Values estimated by a neural network for materials that may not exist (not first-principles results).

ML-r2SCAN+rVV10 predicts that Ge28As44Se28 glass (at.%) (remark: a learned potential made the glass) has a formation energy of 0.0 eV/atom.